In(SO₄)(OH) (P2₁/c), (0 0 1) facet, from the bulk band edges by ML-hybrid DFT (HSE06) → ionization energy 9.22 eV
Cu₂Ni₃WO₈(1 1 1) surface (P2/c), from the bulk band edges by ML-DFT (r2SCAN) → ionization energy 5.71 eV
RbAgSeO4 (P63), (10-10) surface, from the bulk band edges by ML-DFT (r2SCAN) → ionization energy 6.11 eV
LiB₄O₆F(0 0 1) surface (C2), from the bulk band edges by ML-hybrid DFT (HSE06) → ionization energy 9.28 eV
Ba3B6O11Cl2 (P21), (100) surface, from the bulk band edges by ML-DFT (r2SCAN) → ionization energy 6.20 eV
Ac₄Be₃O₉(1 0 0) surface (Amm2), from the bulk band edges by ML-DFT (r2SCAN) → ionization energy 4.56 eV
Sr₂CdWO₆(1 0 0) surface (Fm3̄m), from the bulk band edges by ML-hybrid DFT (HSE06) → ionization energy 5.57 eV
Ag2GeSeS2 (Imm2), (100) surface, from the bulk band edges by ML-r2SCAN+rVV10 → ionization energy 5.50 eV